At the ML-r²SCAN level, Ge3 H6 Pt3 Pu1 Ru1 Sc3 [P63mc, hexagonal] shows a highest plasma frequency of 1.64 eV.

At the ML-r²SCAN level, Bi2 Pd1 Zr6 [P-62m, hexagonal] shows a wavelength (dip in reflectance) of 441 nm.

According to ML-r2SCAN+rVV10, Y2InRu [Cmcm] has a rms Fermi velocity of 4.42 ×10⁵ m/s.

According to ML-r²SCAN, Na9Gd6Fe2Ag3Se12S6 [Cmcm] has a predicted gap slope with log volume of 1.06 eV.

At the ML-r²SCAN level, Ba4Ti3CuSiBiO15 [R3c] shows a cohesive energy of 5.88 eV/atom.

According to ML-r²SCAN, Au2 Zr1 [Cmcm, orthorhombic] has a least unscreened plasma energy over polarisations of 2.75 eV.

According to ML-r2SCAN+rVV10, Cr1 Pd2 Tc1 Th1 V1 [P321, trigonal] has a largest atomic moment of 2.82 μB.

According to ML-r²SCAN, Nb2 Ru3 Sn2 [R3m, rhombohedral] has a longitudinal sound speed of 5.75 km/s.

According to ML-r2SCAN+rVV10, a neutral v_{S} center in S2 Sn1 [R-3m, rhombohedral] (μ_S at the S-rich limit) has a change of net moment of 0.00 μB.

According to ML-r2SCAN shifted to the HSE06 gap, Am1 Ni1 O6 Ra2 [P-1, triclinic] has a refractive index at 589 nm of 2.94.

At the ML-r²SCAN level, Pd8 V2 Zr1 [C2/m, monoclinic] shows a resistivity times mean free path of 23.6 ×10⁻¹⁶ Ω m².

According to ML-r²SCAN, Ba1 Cl4 Na2 [R3c, rhombohedral] has a reflectance below the gap of 0.0581.

According to ML-r2SCAN+rVV10, Ca1 K1 Sb1 [P-62m, hexagonal] has a density of 3.09 g/cm³.

At the ML-r²SCAN level, Eu3 In6 La2 O24 Sb4 [P31m, trigonal] shows a volume of 13.7 Å³ per atom.

At the ML-r²SCAN level, Hf6 Nb7 Sc1 Zn4 [C2/m, monoclinic] shows a colour CIELAB (L*) of 80.1.

At the ML-r²SCAN level, Li2Al6SiN5 [Pm] shows a colour CIELAB (L*) of 56.5.